ML estimates for materials that may not exist (not first-principles results)

ML-r2SCAN meta-GGA predicts that the (100) face of Co$_2$SnPd$_2$ in P4/mbm has a workfunction of 4.5 eV.